Surrogate-model predictions for known or invented materials (not first-principles results)

Formula	Space group	System	Functional	Remark	Result
SiGe (100)–MgCu2 interface	-	-	ML-r2SCAN	-	interfacial energy σ 0.62 J/m2
Ba4La2InNi10Ge7	P-4m2, #115	-	ML-r2SCAN	-	formation energy -0.48 eV per atom
C12H10Li2O6	C2/c	(111) surface, from the bulk band edges	ML-r2SCAN	-	E_vac − E_VBM 5.83 eV
AlGaSb (Al fraction 0.5625)/CdS interface grown on GaAs(001)	-	-	ML-HSE06 with spin–orbit coupling	this method failed a lab check	band offset CBM(second layer) − CBM(first layer) -0.64 eV
P-3m1 Nd2O2Se(01-11) on I4/mmm SnF4(001)	-	-	ML-r²SCAN+rVV10 with HSE06 band edges	4f levels left out	band offset VBM(film) − VBM(substrate) 5.44 eV
Si (110)–NiAs2 interface	-	-	ML-r2SCAN	-	interfacial energy σ 0.73 J/m2
Sr2Ge2Se3S	P-3m1, #164	-	ML-r²SCAN and r²SCAN+rVV10	-	ε_inf 9.6
Ni4MnRe2P4TeO26	P3	-	ML-r²SCAN+U+rVV10	-	formation energy -1.80 eV per atom
LaGa2 on c-BN(001)	-	-	ML-r²SCAN with HSE06 band edges	this method failed a lab check	electron Schottky barrier 3.28 eV
(100) CoAlSe2 surface	I-42d, #122	from the bulk band edges	ML-r2SCAN	-	E_vac − E_VBM 5.88 eV
Li2SnCrO4	C2/c, #15	-	ML-r2SCAN	-	estimated band gap Eg 1.29 eV
P3121 Se(10-10) on P-3c1 Mg4Ta2O9(0001)	-	-	ML-r²SCAN+rVV10 with HSE06 band edges	-	band offset VBM(film) − VBM(substrate) 1.08 eV
a-Ge0.13Te0.06S0.81	-	-	ML-r²SCAN with HSE06's shift	a learned potential made the glass; this method failed a lab check	estimated optical band gap (Tauc) 1.99 eV
BAs (110)–IrGa interface	-	-	ML-r2SCAN	-	interfacial energy σ 1.05 J/m2
SrGeO3/KSbO3 interface grown on SrGeO3(001)	-	-	an ML model of a dielectric-dependent hybrid with spin–orbit coupling	this method failed a lab check	band offset VBM(first layer) − VBM(second layer) 0.67 eV
a-Zr0.64Si0.17Al0.13Hf0.06O1.935	-	-	ML-r²SCAN+rVV10	a learned potential made the glass	modulus of elasticity in tension 127 GPa
Ta3Sb in contact with amorphous ZrO2	-	-	ML-r2SCAN	a learned potential made the glass	unrelaxed work of separation 1.11 J/m2
AlGaSb2 (110)–ZrIr2 interface	-	-	ML-r2SCAN	-	interfacial energy σ 0.66 J/m2
LiRh2Bi	Fm-3m, #225	Bi_Rh + Rh_Bi antisite pair, charge: 0	ML-r²SCAN+rVV10	-	formation energy of a pair of neighbouring anti-site defects 3.12 eV
ZnO (0001)–Ta5Si3 interface	-	-	ML-r²SCAN with HSE06 band edges	this method failed a lab check	electron Schottky barrier -0.62 eV
Ru(0001) on LiF(001) (rock salt structure)	-	-	ML-r²SCAN+rVV10 with HSE06 band edges	-	electron Schottky barrier 6.47 eV
Ba2Pd2InAs	P-6m2, #187	-	ML-r²SCAN+rVV10	-	intraband plasma frequency 3.63 eV
a-La0.52Al0.2Ga0.19Ta0.09O1.59	-	-	ML-r2SCAN	a learned potential made the glass	ΔEf -3.25 eV per atom
SrO	Fm-3m	Fe on O's site	ML-HSE06	further charges may be stable	(1+/0) defect level above the top of the valence band 2.59 eV